# Properties predicted by machine learning

(100)-oriented CaTaIr2Al surface in I-4m2
functional: ML-r²SCAN
H adsorption energy (r2SCAN): -0.8 eV